Machine-learning estimates, not calculations

[ML-predicted r2SCAN+rVV10] rhombohedral B13C2(01-12)/cubic Co2MnGa(110) junction: W_sep = 3.8 J m⁻²
[ML-predicted r2SCAN+rVV10] rhombohedral YOF(0001)/orthorhombic SrZnO2(100) junction: W_sep = 0.46 J m⁻²
[ML-predicted r2SCAN+rVV10] tetragonal Mo2N(001)/rhombohedral Ni3Se2(01-12) junction: W_sep = 2.05 J m⁻²
[ML-predicted r2SCAN+rVV10] ε-GaSe(0001)/cubic perovskite RbCaF3(100) junction: W_sep = 0.25 J m⁻²
[ML-predicted r2SCAN+rVV10] cubic LaTe(100)/trigonal Ti3O(0001) junction: W_sep = 1.83 J m⁻²
[ML-predicted r2SCAN+rVV10] pyrite CuS2(110)/orthorhombic CsPbBr3(010) junction (remark: this method failed a lab check: work of separation): W_sep = 0.32 J m⁻²
[ML-predicted r2SCAN+rVV10] Fm-3m Pb(100) on I4/mcm TlInTe2(100) (remark: this method failed a lab check: work of separation): W_sep = 0.44 J m⁻²
[ML-predicted r2SCAN+rVV10] tetragonal YPO4(100)/cubic Mg2Si(110) junction: W_sep = 1.27 J m⁻²